# A fitted model's guesses for possibly hypothetical materials

At the ML-r²SCAN level, InZn$_3$AgS$_5$ [P1] shows an elastic constant (C44) of 23.3 GPa.